Surrogate-model predictions

Formula & Symmetry & System & Theory & Remark & Result \\
\hline
monoclinic HfO2 & P21/c & In on Hf's site next to interstitial N & estimated HSE06 & shallow levels aren't counted & (+1/0) thermodynamic transition level below the conduction band edge 3.35 eV \\
3C-SiC & F-43m & In on C's site next to Ni on C's site & surrogate HSE06 & shallow levels aren't counted & (+1/0) thermodynamic transition level below the conduction band edge 1.01 eV \\
hexagonal GeO₂ & - & complex formed by Ti on the Ge site and a Cu interstitial defect & estimated HSE06 & shallow levels aren't counted & (+1/−1) thermodynamic transition level below the conduction band edge 0.98 eV \\
bixbyite In₂O₃ & Ia-3, #206 & complex formed by N on the O site and S on the O site & estimated HSE06 & shallow levels aren't counted & (+3/+1) thermodynamic transition level below the conduction band edge 1.11 eV \\
Si & - & complex formed by an O interstitial defect and a vanadium interstitial defect & ML-HSE06 & shallow levels aren't counted & (+1/0) thermodynamic transition level below the conduction band edge 0.04 eV \\
alpha-Al₂O₃ & - & complex formed by C on the Al site and a Co interstitial defect & ML-predicted HSE06 & shallow levels aren't counted & (−2/−3) thermodynamic transition level below the conduction band edge 1.21 eV \\